Within ML-r2SCAN with HSE06 band edges, LaPb3 on β-Ga2O3(-201) (remark: this method failed a lab check) is found to have an n-type SBH of -0.05 eV. Rb2Hg2PtCl8 (C2/m) was studied in ML-hybrid DFT (HSE06), where its optical dielectric constant equals 3.16. BaSr7Mo8O24 (#3) was studied in ML-r2SCAN+U, where its E_form equals -2.63 eV/atom. Within ML-hybrid DFT (HSE06), oxygen-site nitrogen (N_O) in zinc(II) carbonate (#167) (remark: further charges may be stable) is found to have a (1−/0) level relative to the valence band maximum of 2.41 eV. LaMoN3 (#161) was studied in ML-r2SCANh (remark: without LO-TO splitting), where its highest optical phonon frequency at Γ equals 957 cm-1. a-Se-Te-Ga (29 at.% Te and 14 at.% Ga, balance Se) was studied in ML-r2SCAN with HSE06's shift (remark: a learned potential made the glass; this method failed a lab check), where its predicted Tauc gap energy E_T equals 0.86 eV. Within ML-r2SCAN+rVV10, Tl2PaAsSe4 (#10) is found to have an E_form of -0.80 eV/atom. Ca2LaRhO6 (#14) was studied in ML-DFT (r2SCAN), where its incompressibility equals 128 GPa. Within ML-DFT (r2SCAN), CaSr/amorphous alumina, with 7 O/nm² at the interface (remark: a learned potential made the glass; this method failed a lab check) is found to have an effective work function of 3.22 eV. CaMnSiS4 (#15) was studied in ML-DFT (r2SCAN), where its E_form equals -1.33 eV/atom. the junction between Sr0.5Pb0.5HfO3 and LaAl0.25Y0.75O3 grown on PrScO3(001) was studied in an ML model of a dielectric-dependent hybrid with spin–orbit coupling (remark: this method failed a lab check), where its valence band offset E_v(Sr0.5Pb0.5HfO3) − E_v(LaAl0.25Y0.75O3) equals 0.69 eV. Within ML-DFT (r2SCAN), Zr at infinite dilution in palladium (#225) is found to have a solution energy relative to the elemental solute of -3.67 eV. Within ML-r2SCAN+rVV10, TiRu(110)/gallium antimonide (100), fit 2 (remark: this method failed a lab check) is found to have a work of separation of 2.68 J m-2. nickel ditelluride (0001)/vanadium pentoxide (001) was studied in ML-r2SCAN+rVV10 (remark: this method failed a lab check), where its work of separation equals 0.46 J m-2. Within ML-r2SCAN with HSE06's shift, amorphous boron silicon strontium oxide (B0.57Si0.25Sr0.18O1.535) (remark: a learned potential made the glass; this method failed a lab check) is found to have a predicted Tauc gap energy E_T of 6.99 eV. Within ML-r2SCAN+rVV10 with HSE06 band edges, Fddd TiGe2(111) on C2/m Ga2O3(100) (remark: this method failed a lab check) is found to have an n-type SBH of 0.55 eV.